Estimated by a model fitted to DFT

With ML-r²SCAN+rVV10, we obtain for trigonal TiTe2 (0001) on a cubic HoS (100) substrate an interface separation energy of 0.84 J/m2.
With ML-r²SCAN+rVV10, we obtain for Au (111)/YSi (111) (CrB type) (remark: this method has passed no lab check, and failed one on pairs that react) a work of interfacial separation per unit area of 2.24 J/m2.